Estimated by a model fitted to DFT

{"formula": "CuZn(110) in contact with LiGaO2(100)", "xc": "ML-estimated r²SCAN+rVV10", "remark": "this method failed a lab check: a work of adhesion's change between two substrates", "work of separation W_sep [J/m2]": 1.59}
{"formula": "Pm-3n V3Si(111) on P4/mmm NbRu(110)", "xc": "ML-estimated r²SCAN+rVV10", "work of separation W_sep [J/m2]": 4.66}
{"formula": "Im-3m Mo(100) on Pm-3m KZnF3(110)", "xc": "ML-estimated r²SCAN+rVV10", "remark": "this method failed a lab check: work of separation", "work of separation W_sep [J/m2]": 1.57}
{"formula": "tetragonal Mo5Si3(101) on a trigonal Ta2C(0001) substrate", "xc": "ML-estimated r²SCAN+rVV10", "work of separation W_sep [J/m2]": 4.95}
{"formula": "cubic PdCu3(111) on a loellingite FeAs2(001) substrate", "xc": "ML-estimated r²SCAN+rVV10", "remark": "this method failed a lab check: work of separation", "work of separation W_sep [J/m2]": 2.53}
{"formula": "hexagonal Co(0001) on a cubic ZrMo2(100) substrate", "xc": "ML-estimated r²SCAN+rVV10", "work of separation W_sep [J/m2]": 4.02}
{"formula": "orthorhombic Ru2Si(100) on a cubic HfB12(110) substrate", "xc": "ML-estimated r²SCAN+rVV10", "work of separation W_sep [J/m2]": 5.39}
{"formula": "P4/mmm MnPt(110) on I4/mmm TiAl3(001)", "xc": "ML-estimated r²SCAN+rVV10", "work of separation W_sep [J/m2]": 4.61}
{"formula": "P-3m1 PtSe2(0001) on P21/m Ir4Si5(100)", "xc": "ML-estimated r²SCAN+rVV10", "work of separation W_sep [J/m2]": 1.08}
{"formula": "tetragonal MnIr(112) on a cubic K2Pt(110) substrate", "xc": "ML-estimated r²SCAN+rVV10", "remark": "this method failed a lab check: work of separation", "work of separation W_sep [J/m2]": 1.98}
{"formula": "full-Heusler Co2FeAl(110) on a tetragonal CuInS2(110) substrate", "xc": "ML-estimated r²SCAN+rVV10", "remark": "this method failed a lab check: work of separation", "work of separation W_sep [J/m2]": 1.8}
{"formula": "I4/mmm TiGa3(001) on Pm-3m Ti3AlN(100)", "xc": "ML-estimated r²SCAN+rVV10", "work of separation W_sep [J/m2]": 2.86}